Li6MgTe4 [P42/nmc] was studied in ML-DD-r2SCANH with spin-orbit coupling, where its smallest vertical gap relative to the band gap Eg, both from DD-r2SCANH equals 0.00 eV.
SrEu(SeH)2I2 [Cm] was studied in ML-r²SCAN, where its effective hole mass for density of states calculations equals 27 m₀.
BaNi2P2O8 [R-3] was studied in ML-r2SCAN+U, where its vib. free energy (100 K) equals 84 meV atom⁻¹.
Mg6Ir7Zr16 [Fm-3m] was studied in ML-r²SCAN, where its elastic stiffness C44 equals 44 GPa.
Within ML-r²SCAN, LuRh4B [P6/mmm] is found to have an elastic anisotropy index Aᵁ of 0.25.
Rb4CePu3S8 [R-3m] was studied in ML-HSE06, where its refractive index n equals 2.2.
FeBi2PdW2O12 [P-1] was studied in ML-r2SCAN+U+rVV10, where its net magnetization equals 0.00 T.
NbTaO5 [P4/nmm] was studied in ML-r²SCAN, where its transverse elastic wave velocity vt equals 3.2 km/s.